Estimates from a network trained on simulations for known or invented materials

When hexagonal KLiSnF$_{6}$ (potassium lithium tin fluoride) (space group P6$_{3}$/mmc, #194) is calculated with ML-r²SCAN, the estimated band gap is 6.55 eV.